Estimated by a model fitted to DFT

cubic LaZn(110)/bcc Mo(111) stack
functional: ML-r2SCAN+rVV10
work of separation: 3.15 J/m²

P4/mmm TiAl(001) on Pm-3m MgAu(110)
functional: ML-r2SCAN+rVV10
work of separation: 3.01 J/m²